# ML estimates for known or invented materials

ML-r2SCAN meta-GGA run on CaMgTa4N8 (Cc, monoclinic) finished: mean acoustic wave velocity = 3.4 km/s
ML-r2SCAN meta-GGA run on VSn4Pt4 (I4/mmm) finished: mean acoustic wave velocity = 2.1 km/s
ML-r2SCAN meta-GGA run on Sr3RhGe3 (Cmcm, orthorhombic) finished: mean acoustic wave velocity = 2.7 km/s
ML-r2SCAN meta-GGA run on Si4Sn12B9Pd8 (P4mm, tetragonal) finished: mean acoustic wave velocity = 2.9 km/s
ML-r2SCAN meta-GGA run on LaTiCo5Si5Rh10 (P4mm, tetragonal) finished: mean acoustic wave velocity = 3.4 km/s
ML-r2SCAN meta-GGA run on Ba2PdAlO6 (P4mm, tetragonal) finished: mean acoustic wave velocity = 3.6 km/s
ML-r2SCAN+U run on AgHgMoF6 (P-31c, trigonal) finished: mean acoustic wave velocity = 1.3 km/s
ML-r2SCAN meta-GGA run on CaYPdCu (Amm2) finished: mean acoustic wave velocity = 2.3 km/s
ML-r2SCAN meta-GGA run on Pt6O5Ge (Im-3m, cubic) finished: mean acoustic wave velocity = 2.0 km/s
ML-r2SCAN meta-GGA run on Sc3CoRh2 (P4/mmm, tetragonal) finished: mean acoustic wave velocity = 3.4 km/s
ML-r2SCAN meta-GGA run on Cs2AgP2O7 (Cc, monoclinic) finished: mean acoustic wave velocity = 2.1 km/s
ML-r2SCAN+rVV10 run on LuPSe4 (P-1, triclinic) finished: mean acoustic wave velocity = 1.7 km/s
ML-r2SCAN meta-GGA run on CaAgIn2Al (I-4m2) finished: mean acoustic wave velocity = 2.1 km/s
ML-r2SCAN meta-GGA run on B2CSe (I-42d, tetragonal) finished: mean acoustic wave velocity = 6.4 km/s
ML-r2SCAN meta-GGA run on La2Pt4AlTi3 (P-4m2) finished: mean acoustic wave velocity = 1.9 km/s
ML-r2SCAN meta-GGA run on CaPdF4 (I4/mcm) finished: mean acoustic wave velocity = 3.1 km/s
ML-r2SCAN meta-GGA run on ZrPd6Ge6 (P6/mmm) finished: mean acoustic wave velocity = 2.6 km/s
ML-r2SCAN meta-GGA run on Ba2Rh3Au3 (Pmmm, orthorhombic) finished: mean acoustic wave velocity = 1.9 km/s
ML-r2SCAN+rVV10 run on CoSnSe3 (P21/m, monoclinic) finished: mean acoustic wave velocity = 2.1 km/s
ML-r2SCAN meta-GGA run on Ba3Hf2Sb3Pd2O17 (Pnma) finished: mean acoustic wave velocity = 3.5 km/s
ML-r2SCAN meta-GGA run on Pa2FeB10 (Pbam, orthorhombic) finished: mean acoustic wave velocity = 5.2 km/s
ML-r2SCAN meta-GGA run on BaAuIn6 (P4/mmm, tetragonal) finished: mean acoustic wave velocity = 1.8 km/s
ML-r2SCAN meta-GGA run on AlMoO4 (P21/c) finished: mean acoustic wave velocity = 5.6 km/s
ML-r2SCAN meta-GGA run on YBiGe (Cmcm) finished: mean acoustic wave velocity = 2.4 km/s
ML-r2SCAN meta-GGA run on Hf4AlRu3 (Pmmm, orthorhombic) finished: mean acoustic wave velocity = 3.0 km/s
ML-r2SCAN+U run on MnFeSnO4 (Imma, orthorhombic) finished: mean acoustic wave velocity = 3.4 km/s
ML-r2SCAN meta-GGA run on HgCo(SeCN)4 (I-4, tetragonal) finished: mean acoustic wave velocity = 1.3 km/s
ML-r2SCAN+rVV10 run on Cu4Te3S (Pmn21, orthorhombic) finished: mean acoustic wave velocity = 1.5 km/s
ML-r2SCAN+U run on ZnCoPo2O6 (C2/c, monoclinic) finished: mean acoustic wave velocity = 2.3 km/s
ML-r2SCAN meta-GGA run on TlCuAsO4 (I-4, tetragonal) finished: mean acoustic wave velocity = 1.8 km/s
ML-r2SCAN+rVV10 run on C2H4Ba2F2O6Se2 (P21/c, monoclinic) finished: mean acoustic wave velocity = 2.3 km/s
ML-r2SCAN meta-GGA run on YMgLa2 (Fm-3m, cubic) finished: mean acoustic wave velocity = 2.2 km/s